Machine-learning estimates (not first-principles results):

monolayer WS2 on IrO2(110) by ML-r2SCAN+rVV10 with HSE06 band edges (remark: this method failed a lab check) -> electron barrier height 1.56 eV
ZrTe₂/1L MoSi₂N₄ junction by ML-r2SCAN+rVV10 with HSE06 band edges (remark: this method failed a lab check) -> electron barrier height 1.37 eV
AuAl₂ (111)/1L WSe₂ junction by ML-r2SCAN+rVV10 with HSE06 band edges (remark: this method failed a lab check) -> electron barrier height 0.73 eV
monolayer PtS2 on Sn(101) by ML-r2SCAN+rVV10 with HSE06 band edges (remark: this method failed a lab check) -> electron barrier height 0.78 eV